In<sub>0.125</sub>Al<sub>0.5</sub>Ga<sub>0.375</sub>N/In<sub>0.125</sub>Al<sub>0.625</sub>Ga<sub>0.25</sub>N grown on ZnO(10−10) was studied in ML-HSE06 + spin-orbit coupling (remark: this method failed a lab check), where its hole barrier from the first layer into the second equals 0.02 eV.
Si<sub>0.5</sub>Ge<sub>0.5</sub>/Si<sub>0.15625</sub>Ge<sub>0.84375</sub> grown on Si<sub>0.75</sub>Ge<sub>0.25</sub>(001) was studied in ML-HSE06 + spin-orbit coupling (remark: this method failed a lab check), where its hole barrier from the first layer into the second equals -0.37 eV.